Rough figures, taken from calculations and perturbed at random

According to approximate HSE06, the Zr(Hf)-Zr(Hf) complex in monoclinic hafnium oxide has a complex binding energy (Fermi level at the host's own trapped hole's level, positive if bound) of -0.14 eV. At the approximate HSE06 level, the Al(La)-V(O) complex in A-lanthanum oxide shows a complex binding energy ((Al(La)–V(O)) (q = -1) formed from Al(La) (q = -1) + V(O) (q = 0), positive if bound) of 0.3 eV. According to approximate HSE06, the Si(C)-V(C) complex in 4H-silicon carbide (remark: Si_C–v_C can rearrange into a lower defect) has a complex binding energy ((Si(C)–V(C)) (q = 0) formed from Si(C) (q = 0) + V(C) (q = 0), positive if bound) of 1.78 eV. At the approximate HSE06 level, the Al(Si)-K(i) complex in α-quartz silica shows a complex binding energy ((Al(Si)–K(i)) (q = +1) formed from Al(Si) (q = 0) + K(i) (q = +1), positive if bound) of 0.88 eV. According to approximate HSE06, the Al(Ga)-S(N) complex in wurtzite gallium nitride has a complex binding energy ((Al(Ga)–S(N)) (q = +1) formed from Al(Ga) (q = 0) + S(N) (q = +1), positive if bound) of -0.05 eV. At the approximate HSE06 level, Si on Al's site next to Zn on Al's site in α-Al2O3 [R-3c] shows a complex binding energy ((Si(Al)–Zn(Al)) (q = -2) formed from Si(Al) (q = -1) + Zn(Al) (q = -1), positive if bound) of 0.13 eV. At the approximate HSE06 level, the Al(Ga)-V(In) complex in monoclinic IGZO [P2/m, monoclinic] (atomically ordered alloy) (remark: the host may rearrange around Al_Ga–v_In(0); Al_Ga–v_In can rearrange into a lower defect; the host may rearrange around v_In(0)) shows a complex binding energy (neutral defects, positive if bound) of -0.03 eV. At the approximate HSE06 level, Pt on Si's site next to interstitial H in diamond cubic Si [Fd-3m] shows a complex binding energy ((Pt(Si)–H(i)) (q = +1) formed from Pt(Si) (q = 0) + H(i) (q = +1), positive if bound) of 1.14 eV. According to approximate HSE06, the Mg(In)-Zn(In) complex in zinc-blende indium phosphide [F-43m, cubic] has a complex binding energy (EF at the CBM, positive if bound) of -0.34 eV. At the approximate HSE06 level, Hf on Ga's site next to Hf on Ga's site in β-Ga2O3 [C2/m] shows a complex binding energy (neutral defects, positive if bound) of -0.53 eV. According to approximate HSE06, the B(N)-B(N) complex in h-boron nitride [P63/mmc, hexagonal] has a complex binding energy ((B(N)–B(N)) (q = -1) formed from B(N) (q = -1) + B(N) (q = 0), positive if bound) of 3.3 eV. According to approximate HSE06, the S(P)-V(Ga) complex in zinc-blende gallium phosphide (remark: v_Ga can rearrange into a lower defect) has a complex binding energy ((S(P)–V(Ga)) (q = -1) formed from S(P) (q = +1) + V(Ga) (q = -2), positive if bound) of 1.33 eV. According to approximate HSE06, the N(S)-N(S) complex in 2H-tungsten disulfide [P63/mmc, hexagonal] has a complex binding energy ((N(S)–N(S)) (q = 0) formed from N(S) (q = 0) + N(S) (q = 0), positive if bound) of 0.43 eV. According to approximate HSE06, the V(As)-H(i) complex in zinc-blende boron arsenide (remark: v_As–H_i(-1) can rearrange into a lower defect; v_As–H_i can rearrange into a lower defect; v_As(0) can rearrange into a lower defect) has a complex binding energy ((V(As)–H(i)) (q = -1) formed from V(As) (q = 0) + H(i) (q = -1), positive if bound) of 3.72 eV. At the approximate HSE06 level, C on Si's site next to interstitial H in zinc-blende SiGe [F-43m] (an ordered alloy) (remark: C_Si–H_i(+1) can rearrange into a lower defect; C_Si–H_i can rearrange into a lower defect; C_Si(0) can rearrange into a lower defect) shows a complex binding energy ((C(Si)–H(i)) (q = +1) formed from C(Si) (q = 0) + H(i) (q = +1), positive if bound) of 1.03 eV. According to approximate HSE06, the Hf(Si)-P(Si) complex in beta-silicon nitride [P63/m, hexagonal] has a complex binding energy (EF at the VBM, positive if bound) of 0.49 eV. At the approximate HSE06 level, the Li(Mg)-V(O) complex in cubic magnesium oxide [Fm-3m, cubic] shows a complex binding energy ((Li(Mg)–V(O)) (q = 0) formed from Li(Mg) (q = -1) + V(O) (q = +1), positive if bound) of 0.55 eV. At the approximate HSE06 level, the Li(Al)-O(N) complex in wurtzite aluminum nitride [P63mc, hexagonal] shows a complex binding energy (neutral defects, positive if bound) of 5.93 eV. According to approximate HSE06, the Ga(Ti)-H(i) complex in rutile titanium dioxide (remark: sensitive to the host's soft mode) has a complex binding energy (Fermi level at the host's own trapped electron's level, positive if bound) of 0.1 eV. According to approximate HSE06, Al on Ge's site next to Y on Ge's site in α-quartz GeO2 [P3121] (remark: Al_Ge–Y_Ge can rearrange into a lower defect; Y_Ge can rearrange into a lower defect) has a complex binding energy (neutral defects, positive if bound) of 1.97 eV. According to approximate HSE06, the Zn(Ga)-Zn(Ga) complex in zinc-blende gallium arsenide has a complex binding energy ((Zn(Ga)–Zn(Ga)) (q = -2) formed from Zn(Ga) (q = -1) + Zn(Ga) (q = -1), positive if bound) of -0.22 eV.